Surrogate-model predictions

| Formula | Theory | Remark | Work of separation [J/m²] |
|---|---|---|---|
| SmRh(110) grown on trigonal SiO2(01-11) | ML-estimated r2SCAN+rVV10 | this method failed a lab check: work of separation | 2.49 |